crystal  space group  method  energy of the lowest non-ferromagnetic order relative to the ferromagnetic state [meV per magnetic atom]
K$_{8}$Os$_{3}$P$_{5}$O$_{24}$  Pm-3m  ML-r2SCAN  -21
CaFeBC  P4/nmm  ML-r2SCAN  -16